Surrogate-model predictions for real and hypothetical materials (not simulated directly).

ML-r²SCAN run on NaEu2ReN4 in P21/m, No. 11 finished: CBM effective mass = 1.3 m0